Approximate values from a learned model for materials that may not exist (not first-principles results).

With ML-r²SCAN, we obtain for sodium chlorate (R3m) a maximum effective transverse piezoelectric stress constant of a clamped thin film of 0.244 C/m2.

Calculations on Ta5Ti2ZnCo12Mo6 (P-3m1) with ML-r²SCAN yield a smallest principal plasma frequency of 2.12 eV.

With ML-r²SCAN, we obtain for HfAl2Cu3H3W4 (Immm) an imaginary dielectric function ε2 (interband only) at 0.5 eV of 44.6.

With ML-r²SCAN+U and HSE06, we obtain for Sr4Al3CrSiBO14 (P1) a strongest IR peak position of 935 cm-1.

With ML-r²SCAN, we obtain for Cu3GeS4 (I-42m) a real permittivity ε′ at 633 nm of 5.6.

Calculations on AgAu3Sc4O8 (R-3m) (at 300 K) with ML-r²SCAN yield a percentage contribution of tunneling to thermal conductivity of 3.1.

Calculations on TmTaO4 (P2/c) (at 300 K) with ML-r²SCAN yield a median group velocity of heat-carrying phonons of 2.65 km/s.

Calculations on magnesium nickel rhodium boride (MgNi2RhB) (P4/mmm) with ML-r²SCAN yield a mean interband ε″ (800–2500 nm) of 46.9.